1. ZnCuTa2 (P4mm): ML-DFT-r2SCAN B_0 173 GPa
2. NaPmMg (P3m1): ML-r2SCAN, quasi-harmonic to first order r²SCAN orientation-averaged coefficient of linear thermal expansion at room temperature 23.1 10⁻⁶/K
3. Fe2Ca3O6 (C2/c): ML-r2SCAN+U (remark: without LO-TO splitting) top zone-centre optical mode 668 cm-1
4. PdLaAsO6 (P6_322), temperature: 300: ML-DFT-r2SCAN mean κ_lat at room temperature with no phonon–isotope scattering (r2SCAN phonon BTE) 12.6 W m-1 K-1
5. GaCr3N (Pm-3m), neutral missing N atom (v_N), in the nitrogen-rich limit: ML-DFT-r2SCAN ΔE_f 2.34 eV
6. ScTb2Ge2 (P4/mbm): ML-DFT-r2SCAN Drude plasma frequency 2.34 eV
7. Ti4N5 (C2/m), (201) surface: ML-DFT-r2SCAN E_vac − E_F 3.97 eV
8. glassy 35.4Nb2O5·22La2O3·42.5SiO2: ML-r2SCAN+rVV10 (remark: a learned potential made the glass) elastic modulus (E) 71 GPa
9. IrTe2/1L-WSe2 contact: ML-r2SCAN+rVV10 with HSE06 band edges (remark: this method failed a lab check) n-type SBH 1.24 eV
10. CuGdPbSe3 (Cmcm): ML-DFT-r2SCAN r2SCAN electronic dielectric constant 10.0
11. Fe/AlN(000-1) interface: ML-DFT-r2SCAN interface energy per unit area 4.55 J m-2
12. TiLi8SiO8 (P-1): ML-DFT-r2SCAN formation energy per atom -2.55 eV per atom
13. Sr2Ge3CSN4O3 (C2/c): ML-DFT-r2SCAN (remark: without LO-TO splitting) top zone-centre optical mode 2256 cm-1
14. Pd5B2 on Si(110), with segregated Te: ML-r2SCAN with HSE06 band edges (remark: this method failed a lab check) n-type SBH 0.36 eV
15. Ca2N/1L-TiS3 contact: ML-r2SCAN+rVV10 with HSE06 band edges (remark: this method failed a lab check) n-type SBH 0.13 eV
16. CdS1−xSex (x = 0.5625)/GaSb heterojunction grown on In0.125Ga0.875Sb(001): ML-HSE06 with spin–orbit coupling (remark: this method failed a lab check) CBO (GaSb relative to CdS0.4375Se0.5625) 0.54 eV
17. ZnSiN2 (P6_3/mmc): ML-DFT-r2SCAN static ε_r 17.1
18. ScSn2/β-Ga2O3(100) interface: ML-r2SCAN with HSE06 band edges (remark: this method failed a lab check) n-type SBH 0.10 eV
19. IrS2O8 (P1): ML-r2SCAN+U modulus of rigidity 24.1 GPa
20. fcc Ag, isolated V solute atom: ML-DFT-r2SCAN heat of solution with respect to the pure elemental solute 1.01 eV
21. F-43m LiZnN(110) on R-3m CuInO2(01-12): ML-r2SCAN+rVV10 (remark: this method failed a lab check) work of interfacial separation 1.53 J m-2
22. OsPd3Hf4 (I4/mmm): ML-DFT-r2SCAN Drude plasma frequency 4.62 eV
23. ErOF (R-3m): ML-r2SCAN+rVV10 formation energy per atom -3.92 eV per atom
24. SrBaH2F6 (C2/c): ML-DFT-r2SCAN hole effective mass m_p* 11.3 m_e